ML-r2SCAN predicts that rhombohedral Sr₇RuB₆O₁₈ [R-3] has a valence band DOS mass of 15 m_e.
ML-r2SCAN + spin-orbit coupling predicts that Ag3Y5O9 [P212121] has a SOC-induced valence-band spin splitting of 3.8 meV.